Q: What does ML-r2SCAN meta-GGA give for Ta6MnAl (space group Pm-3)?
A: The ωp is 3.03 eV.

Task: estimate the ML-r2SCAN meta-GGA result for ScLa2Pt (space group Cmcm).
Answer: ωp 2.48 eV

Q: What does ML-r2SCAN meta-GGA give for Ba2PtSi3 (space group Fmmm)?
A: The ωp is 2.70 eV.

Task: estimate the ML-r2SCAN meta-GGA result for Sr3Mn6VSb5 (space group Cmce).
Answer: ωp 0.94 eV

Q: What does ML-r2SCAN meta-GGA give for Pd2V (space group Cmmm)?
A: The ωp is 3.25 eV.

Q: What does ML-r2SCAN meta-GGA give for CaNiZr4 (space group Cmcm)?
A: The ωp is 2.51 eV.

Task: estimate the ML-r2SCAN, from the Fermi surface result for ScNi2RuB (space group P4/mmm).
Answer: mean plasma energy ħω_p 1.55 eV

Q: What does ML-r2SCAN meta-GGA give for Ba3Ag5Zn6 (space group Immm)?
A: The ωp is 3.70 eV.

Task: estimate the ML-r2SCAN meta-GGA result for ordered Zr0.5Ti1.5Ir (space group P4mm).
Answer: ωp 3.61 eV

Task: estimate the ML-r2SCAN+rVV10 result for Ba2Cd3Ag3Bi6Te (space group C2/m).
Answer: ωp 3.28 eV

Q: What does ML-r2SCAN meta-GGA give for Gd8Co3Si20Ni9 (space group R-3m)?
A: The ωp is 2.67 eV.

Q: What does ML-r2SCAN meta-GGA give for ScZr2Rh9 (space group P4/mmm)?
A: The ωp is 5.42 eV.

Q: What does ML-r2SCAN meta-GGA give for CaHfTi2Cu2 (space group C2/m)?
A: The ωp is 2.16 eV.

Task: estimate the ML-r2SCAN meta-GGA result for Hf3Ir2PtGa3 (space group P-6).
Answer: ωp 3.03 eV

Q: What does ML-r2SCAN meta-GGA give for LaCuSi6Ir3Au3 (space group Pm)?
A: The ωp is 3.52 eV.

Q: What does ML-r2SCAN meta-GGA give for V4GeAg (space group P4/mmm)?
A: The ωp is 2.87 eV.

Task: estimate the ML-r2SCAN meta-GGA result for TiAl12Co15Pd9W2 (space group Pm).
Answer: ωp 2.25 eV

Q: What does ML-r2SCAN meta-GGA give for Ti6Bi2P (space group P-62m)?
A: The ωp is 1.74 eV.

Q: What does ML-r2SCAN meta-GGA give for Mg2CoSnGe2 (space group Ibam)?
A: The ωp is 3.30 eV.

Q: What does ML-r2SCAN meta-GGA give for MgNi2Bi2As2Pd4Rh5 (space group P4mm)?
A: The ωp is 3.07 eV.

Task: estimate the ML-r2SCAN meta-GGA result for Ba3Ag3In (space group Cmcm).
Answer: ωp 2.16 eV

Q: What does ML-r2SCAN, from the Fermi surface give for V2Ni5Ru (space group Pbam)?
A: The mean plasma energy ħω_p is 2.64 eV.

Q: What does ML-r2SCAN meta-GGA give for Cr3NbCo4 (space group I4/mmm)?
A: The ωp is 3.16 eV.

Q: What does ML-r2SCAN meta-GGA give for Hf3Al3NiAu2 (space group P-62m)?
A: The ωp is 2.68 eV.

Task: estimate the ML-r2SCAN meta-GGA result for BaLaNi2Sb2 (space group P-3m1).
Answer: ωp 2.90 eV

Q: What does ML-r2SCAN meta-GGA give for Mg8Ni4N3O3 (space group P-6m2)?
A: The ωp is 3.10 eV.

Task: estimate the ML-r2SCAN meta-GGA result for CaPd15 (space group P-6m2).
Answer: ωp 4.19 eV

Q: What does ML-r2SCAN meta-GGA give for Al16FeIr4Ru (space group Immm)?
A: The ωp is 2.98 eV.

Task: estimate the ML-r2SCAN meta-GGA result for LiMnPtSn (space group F-43m).
Answer: ωp 5.91 eV

Q: What does ML-r2SCAN meta-GGA give for Mn6Ni2Ag (space group Immm)?
A: The ωp is 2.40 eV.

Task: estimate the ML-r2SCAN meta-GGA result for ZnPt7Ge2 (space group Pmm2).
Answer: ωp 4.01 eV

Task: estimate the ML-r2SCAN meta-GGA result for BaSr3La2Al3Cr6 (space group P2/m).
Answer: ωp 1.63 eV